# Approximate values from a learned model (not simulated directly)

crystal, theory, remark, predicted gap with tail states [eV]
amorphous Si71Al29 oxynitride with 32% N, ML-HSE06, a learned potential made the glass, 4.70